{"formula": "MgRh2PdC", "sg": "P4/mmm", "xc": "ML-PBEsol + spin-orbit coupling", "bulk resistivity at room temperature [μΩ cm]": 28}
{"formula": "Y2Si", "sg": "I4/mcm, #140", "xc": "ML-DFT-r2SCAN", "bulk resistivity at room temperature [μΩ cm]": 60}
{"formula": "MgMn3P5Pd", "sg": "Pmmn, #59", "xc": "ML-DFT-r2SCAN", "bulk resistivity at room temperature [μΩ cm]": 57}
{"formula": "Y16Si7B48Ir", "sg": "C2/c, #15", "xc": "ML-DFT-r2SCAN", "bulk resistivity at room temperature [μΩ cm]": 33}
{"formula": "InAg5Ca", "sg": "Pnma, #62", "xc": "ML-DFT-PBEsol", "bulk resistivity at room temperature [μΩ cm]": 16}
{"formula": "Rh9Ru3Ni8Cu2Sc12", "sg": "C2, #5", "xc": "ML-DFT-r2SCAN", "bulk resistivity at room temperature [μΩ cm]": 35}
{"formula": "IrNiFe2", "sg": "Cmmm, #65", "xc": "ML-DFT-r2SCAN", "bulk resistivity at room temperature [μΩ cm]": 13}
{"formula": "ZnHf3N", "sg": "Cmcm, #63", "xc": "ML-DFT-PBEsol", "bulk resistivity at room temperature [μΩ cm]": 44}
{"formula": "ZnRh12B6", "sg": "Im-3, #204", "xc": "ML-DFT-r2SCAN", "bulk resistivity at room temperature [μΩ cm]": 74}
{"formula": "YNi3V5", "sg": "P6_222, #180", "xc": "ML-DFT-r2SCAN", "bulk resistivity at room temperature [μΩ cm]": 145}
{"formula": "SnNiCa", "sg": "C2/m, #12", "xc": "ML-DFT-r2SCAN", "bulk resistivity at room temperature [μΩ cm]": 33}
{"formula": "CrMo2Ge", "sg": "P4_2/mmc, #131", "xc": "ML-PBEsol + spin-orbit coupling", "bulk resistivity at room temperature [μΩ cm]": 25}
{"formula": "Mn7Al7Co21C8", "sg": "P63/mmc", "xc": "ML-DFT-r2SCAN", "bulk resistivity at room temperature [μΩ cm]": 81}
{"formula": "Ni4In3Zn9TiY3", "sg": "P4/nmm, #129", "xc": "ML-DFT-r2SCAN", "bulk resistivity at room temperature [μΩ cm]": 39}
{"formula": "Sn3Zr2Si", "sg": "Pmma, #51", "xc": "ML-DFT-PBEsol", "bulk resistivity at room temperature [μΩ cm]": 26}
{"formula": "Au2Er", "sg": "I4/mmm, #139", "xc": "ML-DFT-PBEsol", "bulk resistivity at room temperature [μΩ cm]": 9}
{"formula": "Y4ZrN5", "sg": "I4/m", "xc": "ML-DFT-r2SCAN", "bulk resistivity at room temperature [μΩ cm]": 22}
{"formula": "DyGeRh", "sg": "Cmcm", "xc": "ML-DFT-r2SCAN", "bulk resistivity at room temperature [μΩ cm]": 37}
{"formula": "AuTi3Sb5", "sg": "P4/mbm, #127", "xc": "ML-DFT-r2SCAN", "bulk resistivity at room temperature [μΩ cm]": 65}
{"formula": "Ti4ScO5", "sg": "I4/m, #87", "xc": "ML-DFT-PBEsol", "bulk resistivity at room temperature [μΩ cm]": 46}
{"formula": "GaFeGe2", "sg": "P-3m1, #164", "xc": "ML-DFT-r2SCAN", "bulk resistivity at room temperature [μΩ cm]": 44}
{"formula": "VFe2GePd4", "sg": "P2_1, #4", "xc": "ML-DFT-PBEsol", "bulk resistivity at room temperature [μΩ cm]": 46}
{"formula": "In2Y4O", "sg": "P2_1/m, #11", "xc": "ML-DFT-r2SCAN", "bulk resistivity at room temperature [μΩ cm]": 115}
{"formula": "ScPd", "sg": "P21/m", "xc": "ML-DFT-r2SCAN", "bulk resistivity at room temperature [μΩ cm]": 17}